Estimates for ideal, clean interfaces

Compound & Functional & Remark & Result \\
\hline
P-6m2 NbN(10-12) on Pnma Ir3Si4(100) & ML-predicted r2SCAN+rVV10 & - & interface separation energy 4.2 J/m2 \\
CoGa(110) (Pm$\bar{3}$m)/TiRu(111) (Pm$\bar{3}$m) & ML-predicted r2SCAN+rVV10 & - & interface separation energy 3.8 J/m2 \\
Pm-3m CoGa(111) on P63/mmc ScTe(10-10) & ML-predicted r2SCAN+rVV10 & - & interface separation energy 1.9 J/m2 \\
indium monoselenide (0001) (R3m)/strontium nitride bromide (0001) (R$\bar{3}$m) & ML-predicted r2SCAN+rVV10 & - & interface separation energy 0.2 J/m2 \\
Sc(0001) on NaCl(110) (rock salt structure) & ML-predicted r2SCAN+rVV10 & this method failed a lab check: a work of adhesion's change between two substrates & work of interfacial separation per unit area 0.9 J/m2 \\
pentaniobium trisilicide (101) (I4/mcm)/trititanium aluminide (0001) (P6$_{3}$/mmc) & ML-predicted r2SCAN+rVV10 & - & interface separation energy 4.2 J/m2 \\
tantalum nitride (11$\bar{2}$0) (P$\bar{6}$2m)/barium indate (100) (Ima2) & ML-predicted r2SCAN+rVV10 & this method failed a lab check: work of separation & interface separation energy 2.1 J/m2 \\
Cu$_{3}$Al(100) (Pmmn)/gallium oxide (0001) (R$\bar{3}$c) & ML-predicted r2SCAN+rVV10 & this method failed a lab check: work of separation & interface separation energy 1.8 J/m2 \\